A fitted model's guesses for real and hypothetical materials (not simulated directly)

formula	method	remark	W_sep [J/m^2]
P3121 Te(10-10) on P-3m1 CaZn2P2(0001)	ML-r²SCAN+rVV10	this method failed a lab check	0.47